README: all listed values are machine-learned estimates of what the stated method would give and should not be cited as calculations or measurements. Some random noise has been added.

Q: What is the surrogate HSE06 neutral binding energy (referenced to the two isolated neutral defects, positive if pairing is favoured) for Cr at an interstitial site immediately neighbouring an interstitial Cu atom in litharge-type SnO? A: about -0.6 eV.
Here the pair binding energy (neutral charge states, negative if unbound) for the Na-on-Hf substitution immediately neighbouring Sc at a site normally held by Hf in polar orthorhombic HfO2 is given by surrogate HSE06 as -0.37 eV.
Surrogate HSE06 predicts the binding energy (drop in energy from two distant neutral defects to one neutral pair) for the Ta_Si substitutional defect adjacent to O at an interstitial site in 4H-SiC to be 2.60 eV.
In the case of substitutional Co on the Zn site and a single F atom replacing Te on neighbouring sites in ZnTe, the association energy (energy released on pairing, with all species neutral) from surrogate HSE06 is 0.3 eV.
Q: What is the surrogate HSE06 neutral complex binding energy for an extra Ag atom on the monolayer paired with a single Sc adatom at nearest-neighbour distance in monolayer WSe2? A: 2.30 eV.
Surrogate HSE06 neutral-pair binding energy for a complex of substitutional Cl and N on the C sublattice at nearest-neighbour separation in C: 5.3 eV.
With surrogate HSE06, the binding energy (separated minus paired, all defects neutral) for litharge-type SnO containing the Br-on-O substitution and Mn at an interstitial site as nearest neighbours is -0.1 eV.
Density functional theory with surrogate HSE06 puts the defect binding energy (pair and separate parts all uncharged, positive means bound) for zinc-blende ZnTe containing the Na-on-Zn substitution and the Ti_i defect as nearest neighbours at 2.4 eV.
According to surrogate HSE06, the neutral complex binding energy for a single C atom replacing Mo next to an extra Cl atom on the monolayer in monolayer MoTe2 equals about 0.8 eV.
Applied to a complex of a single W interstitial and one Hf atom in an interstitial position at nearest-neighbour separation in wurtzite BeO, surrogate HSE06 gives the binding energy (neutral pair relative to its separate neutral parts, positive if bound) as 0.2 eV.
Applied to quartz-type GeO2 containing one Ti atom in an interstitial position and substitutional Cu on the Ge site as nearest neighbours, surrogate HSE06 gives the association energy (energy released on pairing, with all species neutral) as 6.5 eV.
The entry for rutile SnO2 with substitutional S on the O site sitting right next to S substituting for O records the surrogate HSE06 binding energy (separated minus paired, all defects neutral) as -0.37 eV.
Density functional theory with surrogate HSE06 puts the association energy (energy released on pairing, with all species neutral) for Zn substituting for Zr and Pd at a site normally held by Zr side by side in monoclinic ZrO2 at 0.8 eV.
For Cr at a site normally held by Si next to the Sb-on-C substitution in 3C-SiC, surrogate HSE06 gives the defect-pair binding energy (all species neutral, positive for attraction) as about 2.1 eV.
Q: What is the surrogate HSE06 binding energy for Cu on the Cd sublattice next to the Se_Te substitutional defect in zinc-blende CdTe (remark: all defects neutral)? A: 0.19 eV.
In the surrogate HSE06 description of the nearest-neighbour configuration of the Bi_Te substitutional defect and one As atom in place of a host Zn atom in ZnTe (remark: all defects neutral), the pair binding energy is 2.0 eV.
The short answer is that the surrogate HSE06 pair binding energy for one Ge atom in place of a host Al atom with Zn substituting for La as its nearest neighbour in rhombohedral LaAlO3 (remark: all defects neutral) is 4.6 eV.
The binding energy (neutral pair relative to its separate neutral parts, positive if bound) obtained with surrogate HSE06 for a pair of adjacent defects in CaF2 (Fm-3m) comprising the F monovacancy and Si on the F sublattice is 2.7 eV.
